# Learned estimates of DFT results

We ran ML-r²SCAN on Pr2O2Te (I4/mmm) and found that its effective mass of holes is 0.5 mₑ.
We ran ML-r2SCAN with HSE06 band edges on magnesium replacing scandium in hexagonal yttrium scandium oxide YScO3 (P63cm) (remark: further charges may be stable) and found that its (0/1+) charge transition level above the VBM is 0.7 eV.
We ran ML-r2SCAN+U on a learned potential's paths on barium vacancy (V_Ba) diffusion in orthorhombic BaTeO3 (Pnma) (ion charge: 3, path: the easiest) and found that its migration energy barrier is 1.2 eV.
When a PtTe2 contact to single-layer PdSe2 is calculated with ML-r2SCAN+rVV10, the unrelaxed interfacial cleavage energy is 0.3 J m-2.
When cubic PrCd(110) on top of tetragonal ZnF2(100) is calculated with ML-r2SCAN+rVV10 with HSE06 band edges (remark: this method failed a lab check; 4f levels left out), the electron injection barrier is 0.6 eV.
When an orthorhombic Au4Pt3Al2YBa3(010) slab (Cmmm) is calculated with ML-r²SCAN, the WF is 2.6 eV.
We ran ML-r2SCAN+rVV10 on a-P5S95 (at.%) (remark: a learned potential made the glass) and found that its dens. is 2.0 g cm⁻³.
We ran ML-r2SCAN+rVV10 with HSE06 band edges on cubic ZrMo2(100) on top of rhombohedral KLaTe2(0001) (remark: this method failed a lab check) and found that its electron injection barrier is 0.5 eV.